Every entry in this file is a machine-learned estimate of what the listed functional would return, not a calculated or measured result. Some random noise has been added.

For reference, the ML-estimated r2SCAN bulk-to-interface transfer energy (dopant energy at the best interface site minus that in the semiconductor) for the Cr (bcc)/Si(111) interface with the P-on-Si substitution (remark: an idealized interface) is about -1.1 eV.
For reference, the ML-estimated r2SCAN segregation energy (energy change on moving the dopant from inside the semiconductor to its most stable interface site) for a single Al interstitial sitting between the V5Si3 (relaxed from COD 1539602) film and the Ge(001) surface (remark: an idealized interface) is -2.5 eV.
For P substituting for Ge at the interface that Ge(110) forms with NiSi (remark: an idealized interface), ML-estimated r2SCAN gives the best-site segregation energy as -1.27 eV.
For EuSi2 on SiGe(001) with a single Al interstitial at the interface (remark: an idealized interface), ML-estimated r2SCAN gives the interfacial segregation energy as about -2.8 eV.
ML-estimated r2SCAN puts the segregation energy for substitutional Se sitting between the Ni3Ge film and the Si(001) surface (remark: an idealized interface) at -1.3 eV.
For reference, the ML-estimated r2SCAN solute segregation energy (energy with the dopant at its preferred interface site less that with it in the semiconductor) for one Cr atom in an interstitial position placed at the Y5Sn3-on-Si(001) interface (remark: an idealized interface) is -1.88 eV.
Checked the ML-estimated r2SCAN segregation energy (minimum dopant energy over interface sites minus its energy within the semiconductor) for a single Mn interstitial located at the Si(111)/Hf5Ge3 boundary (remark: an idealized interface) and got -3.59 eV.
For a system consisting of H at an interstitial site at an interface site in the Ru2P/Ge(111) stack (remark: an idealized interface), the ML-estimated r2SCAN interfacial segregation energy (energy at the preferred interface site, taking the semiconductor interior as zero) is -0.94 eV.
Here the segregation energy (dopant energy at the best interface site minus that inside the semiconductor) for one Zn atom in an interstitial position at the junction of Pd2Ge (Fe2P type) and Si(111) (remark: an idealized interface) is given by ML-estimated r2SCAN as about -2.30 eV.
Note on interstitial Co at the plane of contact between PdGa and Si(001) (remark: an idealized interface): segregation energy (final minus initial energy as the dopant leaves the semiconductor interior for the best interface site) with ML-estimated r2SCAN is about -1.8 eV.
The dopant segregation energy (best interface site relative to the semiconductor interior, negative if the interface is preferred) that ML-estimated r2SCAN assigns to H at an interstitial site at the junction of CoSi2 and Ge(110) (remark: an idealized interface) is -1.28 eV.
The short answer is that the ML-estimated r2SCAN interfacial segregation energy for an interstitial Ru atom at the interface that Si(111) forms with Zr5Ge3 (remark: an idealized interface) is -2.81 eV.
For Ga on a host lattice site at an interface site in the ScNiGa2 (relaxed from COD 1522446)/Si(001) stack (remark: an idealized interface), the dopant segregation energy (positive if the dopant prefers the semiconductor interior to every interface site) expected from ML-estimated r2SCAN is -1.0 eV.
This section concerns the CaGe (CrB type)/Si(001) interface with the Sb_Si substitutional defect (remark: an idealized interface), whose segregation energy (minimum dopant energy over interface sites minus its energy within the semiconductor) in ML-estimated r2SCAN is -1.54 eV.
We report the ML-estimated r2SCAN solute segregation energy (energy with the dopant at its preferred interface site less that with it in the semiconductor) for the O_i defect at the interface between amorphous ScTaO4 and Si(001) (remark: an idealized interface; a learned potential made the glass) as about -1.06 eV.
